Values estimated by a neural network for materials that may not exist (not simulated directly):

We ran ML-HSE06 + SOC on the junction between InP0.3125As0.6875 and AlP (substrate: In0.3125Ga0.6875As(001)) (remark: this method failed a lab check) and found that its ΔE_c (AlP relative to InAs0.6875P0.3125) is 0.24 eV.
We ran ML-HSE06 + SOC on the junction between Ga0.875Al0.125P and GaP0.0625As0.9375 (substrate: AlP(001)) (remark: this method failed a lab check) and found that its ΔE_c (GaAs0.9375P0.0625 relative to Al0.125Ga0.875P) is 0.05 eV.
When the junction between CdS and In0.25Al0.625Ga0.125As (substrate: InP(001)) is calculated with ML-HSE06 + SOC (remark: this method failed a lab check), the ΔE_c (In0.25Al0.625Ga0.125As relative to CdS) is 0.75 eV.
We ran ML-HSE06 + SOC on the junction between Al0.625In0.375P and AlSb0.625As0.375 (substrate: In0.232Ga0.768As(001)) (remark: this method failed a lab check) and found that its ΔE_c (AlAs0.375Sb0.625 relative to In0.375Al0.625P) is 0.20 eV.
When the junction between Si and AlP0.8125As0.1875 (substrate: GaAs(110)) is calculated with ML-HSE06 + SOC (remark: this method failed a lab check), the ΔE_c (AlAs0.1875P0.8125 relative to Si) is 0.18 eV.
We ran ML-HSE06 + SOC on the junction between Cd0.8125Zn0.1875Se and CdS0.25Se0.6875Te0.0625 (substrate: InAs(001)) (remark: this method failed a lab check) and found that its ΔE_c (CdS0.25Se0.6875Te0.0625 relative to Zn0.1875Cd0.8125Se) is -0.05 eV.
We ran ML-HSE06 + SOC on the junction between Ge0.71875Si0.28125 and Ge0.625Si0.375 (substrate: Si0.125Ge0.875(110)) (remark: this method failed a lab check) and found that its ΔE_c (Si0.375Ge0.625 relative to Si0.28125Ge0.71875) is -0.05 eV.
When ZnSe/GaP on In0.125Ga0.875P(110) is calculated with ML-HSE06 + SOC (remark: this method failed a lab check), the ΔE_c (GaP relative to ZnSe) is 0.15 eV.
We ran ML-HSE06 + SOC on the junction between GaSb0.75As0.25 and In0.3125Al0.1875Ga0.5As0.4375P0.5625 (substrate: GaAs(001)) (remark: this method failed a lab check) and found that its ΔE_c (In0.3125Al0.1875Ga0.5As0.4375P0.5625 relative to GaAs0.25Sb0.75) is 0.05 eV.
We ran ML-HSE06 + SOC on In0.5625Ga0.4375As/In0.125Al0.75Ga0.125As0.625Sb0.375 on In0.25Ga0.75As(001) (remark: this method failed a lab check) and found that its ΔE_c (In0.125Al0.75Ga0.125As0.625Sb0.375 relative to In0.5625Ga0.4375As) is 0.82 eV.
We ran ML-HSE06 + SOC on In0.3125Ga0.6875As0.4375P0.5625/In0.5Al0.5As0.5P0.5 on GaAs(001) (remark: this method failed a lab check) and found that its ΔE_c (In0.5Al0.5As0.5P0.5 relative to In0.3125Ga0.6875As0.4375P0.5625) is 0.22 eV.
We ran ML-HSE06 + SOC on Al0.6875Ga0.3125N/In0.1875Ga0.8125N on AlN(0001) (remark: this method failed a lab check) and found that its ΔE_c (In0.1875Ga0.8125N relative to Al0.6875Ga0.3125N) is -1.43 eV.
When the junction between Al0.375In0.625P and Al0.375In0.625As (substrate: InP(001)) is calculated with ML-HSE06 + SOC (remark: this method failed a lab check), the ΔE_c (In0.625Al0.375As relative to In0.625Al0.375P) is -0.44 eV.
When the junction between GaAs and ZnS0.375Se0.3125Te0.3125 (substrate: GaAs(001)) is calculated with ML-HSE06 + SOC (remark: this method failed a lab check), the ΔE_c (ZnS0.375Se0.3125Te0.3125 relative to GaAs) is 0.21 eV.
We ran ML-HSE06 + SOC on the junction between GaAs0.125P0.625Sb0.25 and AlSb0.0625As0.9375 (substrate: Al0.5625Ga0.4375As(001)) (remark: this method failed a lab check) and found that its ΔE_c (AlAs0.9375Sb0.0625 relative to GaAs0.125P0.625Sb0.25) is -0.23 eV.
We ran ML-HSE06 + SOC on In0.3125Ga0.6875As0.1875Sb0.8125/GaAs0.0625Sb0.9375 on InP(001) (remark: this method failed a lab check) and found that its ΔE_c (GaAs0.0625Sb0.9375 relative to In0.3125Ga0.6875As0.1875Sb0.8125) is 0.28 eV.
When the junction between Al0.5625In0.4375As and Al0.6875Ga0.3125As0.25Sb0.75 (substrate: InAs(001)) is calculated with ML-HSE06 + SOC (remark: this method failed a lab check), the ΔE_c (Al0.6875Ga0.3125As0.25Sb0.75 relative to In0.4375Al0.5625As) is 0.62 eV.
When the junction between Mg0.125Zn0.875Se and MgS (substrate: MgS0.75Te0.25(001)) is calculated with ML-HSE06 + SOC (remark: this method failed a lab check), the ΔE_c (MgS relative to Zn0.875Mg0.125Se) is 0.66 eV.
When the junction between Al0.4375In0.5625As and Al0.8125In0.1875Sb (substrate: AlSb(001)) is calculated with ML-HSE06 + SOC (remark: this method failed a lab check), the ΔE_c (In0.1875Al0.8125Sb relative to In0.5625Al0.4375As) is 0.99 eV.
When In0.25Ga0.75Sb/In0.25Al0.75Sb on GaSb(001) is calculated with ML-HSE06 + SOC (remark: this method failed a lab check), the ΔE_c (In0.25Al0.75Sb relative to In0.25Ga0.75Sb) is 0.55 eV.
When the junction between Al0.125Ga0.875As0.5Sb0.5 and AlP (substrate: AlP(001)) is calculated with ML-HSE06 + SOC (remark: this method failed a lab check), the ΔE_c (AlP relative to Al0.125Ga0.875As0.5Sb0.5) is -0.33 eV.
When the junction between InP0.8125As0.1875 and In0.3125Al0.6875As0.875P0.125 (substrate: In0.25Ga0.75As(001)) is calculated with ML-HSE06 + SOC (remark: this method failed a lab check), the ΔE_c (In0.3125Al0.6875As0.875P0.125 relative to InAs0.1875P0.8125) is 0.62 eV.
We ran ML-HSE06 + SOC on the junction between Ga0.0625In0.9375As and Ga0.625Al0.375P (substrate: In0.5625Al0.4375P(110)) (remark: this method failed a lab check) and found that its ΔE_c (Al0.375Ga0.625P relative to In0.9375Ga0.0625As) is 0.60 eV.
When InP/Cd0.625Mg0.375S0.0625Se0.9375 on In0.375Al0.625As(001) is calculated with ML-HSE06 + SOC (remark: this method failed a lab check), the ΔE_c (Cd0.625Mg0.375S0.0625Se0.9375 relative to InP) is 0.01 eV.
We ran ML-HSE06 + SOC on Si/Si0.96875Ge0.03125 on Si0.5625Ge0.4375(110) (remark: this method failed a lab check) and found that its ΔE_c (Si0.96875Ge0.03125 relative to Si) is 0.01 eV.
When In0.4375Al0.1875Ga0.375As/Al0.5625Ga0.4375As0.375P0.625 on In0.9375Ga0.0625P(110) is calculated with ML-HSE06 + SOC (remark: this method failed a lab check), the ΔE_c (Al0.5625Ga0.4375As0.375P0.625 relative to In0.4375Al0.1875Ga0.375As) is 0.28 eV.
When the junction between Ga0.5625Al0.4375As and Ga0.6875In0.3125P (substrate: GaAs(001)) is calculated with ML-HSE06 + SOC (remark: this method failed a lab check), the ΔE_c (In0.3125Ga0.6875P relative to Al0.4375Ga0.5625As) is -0.12 eV.
We ran ML-HSE06 + SOC on the junction between InP0.25As0.75 and AlSb0.5As0.5 (substrate: AlSb(110)) (remark: this method failed a lab check) and found that its ΔE_c (AlAs0.5Sb0.5 relative to InAs0.75P0.25) is 1.08 eV.
When the junction between Ge and In0.25Ga0.75As0.75Sb0.25 (substrate: GaAs(110)) is calculated with ML-HSE06 + SOC (remark: this method failed a lab check), the ΔE_c (In0.25Ga0.75As0.75Sb0.25 relative to Ge) is -0.09 eV.
When the junction between Ga0.9375Al0.0625As and Ge0.3125Si0.6875 (substrate: Ge(110)) is calculated with ML-HSE06 + SOC (remark: this method failed a lab check), the ΔE_c (Si0.6875Ge0.3125 relative to Al0.0625Ga0.9375As) is -0.27 eV.
When the junction between CdS0.125Se0.5625Te0.3125 and ZnTe (substrate: GaSb(001)) is calculated with ML-HSE06 + SOC (remark: this method failed a lab check), the ΔE_c (ZnTe relative to CdS0.125Se0.5625Te0.3125) is 1.23 eV.
We ran ML-HSE06 + SOC on Zn0.375Cd0.625S0.0625Se0.9375/In0.375Al0.625As0.75Sb0.25 on InP(001) (remark: this method failed a lab check) and found that its ΔE_c (In0.375Al0.625As0.75Sb0.25 relative to Zn0.375Cd0.625S0.0625Se0.9375) is 0.65 eV.